Al2Ga2Ni3P2Pd3 (space group P31m) was studied in ML-r2SCAN meta-GGA, where its bulk over shear modulus equals 3.01.